Machine-learning estimates, not calculations

ML-HSE06 hybrid DFT gives the Y–S complex (Y_Hf–S_O) in monoclinic HfO₂ (#14) (remark: shallow levels aren't counted) a (+/-) defect level above the top of the valence band of 2.29 eV.
estimated HSE06 hybrid DFT gives Ag on B's site next to interstitial Cu in h-BN (P63/mmc) (remark: shallow levels aren't counted) a (0/-) defect level above the top of the valence band of 2.35 eV.
surrogate HSE06 hybrid DFT predicts that the O–Ta complex (Oᵢ–Ta_C) in 4H-SiC (remark: shallow levels aren't counted) has a (+/-) defect level above the top of the valence band of 1.96 eV.
ML-predicted HSE06 hybrid DFT predicts that the vacancy–As complex (V_O–As_O) in quartz (SiO₂) (#154) (remark: shallow levels aren't counted) has a (4+/3+) defect level above the top of the valence band of 0.04 eV.
ML-HSE06 hybrid DFT predicts that Be on Ge's site next to Zn on Ge's site in diamond-cubic Ge (Fd-3m) (remark: shallow levels aren't counted) has a (-/2-) defect level above the top of the valence band of 0.12 eV.
ML-estimated HSE06 hybrid DFT predicts that Ag on Al's site next to Cl on O's site in α-Al2O3 (R-3c) (remark: shallow levels aren't counted) has a (0/-) defect level above the top of the valence band of 1.93 eV.
ML-estimated HSE06 hybrid DFT predicts that the Mn–Cl complex (Mnᵢ–Cl_O) in beta-Ga₂O₃ (remark: shallow levels aren't counted) has a (3+/2+) defect level above the top of the valence band of 2.17 eV.
estimated HSE06 hybrid DFT gives the Mg–In complex (Mg_Zr–In_Zr) in baddeleyite (ZrO₂) (remark: shallow levels aren't counted) a (2+/+) defect level above the top of the valence band of 0.27 eV.
ML-HSE06 hybrid DFT predicts that C on O's site next to Ti on La's site in hexagonal La2O3 (P-3m1) (remark: shallow levels aren't counted) has a (3+/+) defect level above the top of the valence band of 3.07 eV.
ML-predicted HSE06 hybrid DFT predicts that interstitial Ga next to interstitial H in wurtzite GaN (P63mc) (remark: shallow levels aren't counted) has a (2+/0) defect level above the top of the valence band of 2.55 eV.